Estimates from a network trained on simulations for known or invented materials:

[ML-r2SCAN] CaAg7Zn5 [Imm2], (110) surface: work function = 3.99 eV
[ML-r2SCAN] MnCo₃Ge₂(01-13) slab [P-3m1, trigonal]: work function = 4.61 eV
[ML-r2SCAN] Li₃Rh₂Zn₄(10-14) slab [P-3m1, trigonal]: work function = 3.62 eV
[ML-r2SCAN] Ni₃Th₉O₁₆(0001) slab [P-3m1, trigonal]: work function = 2.74 eV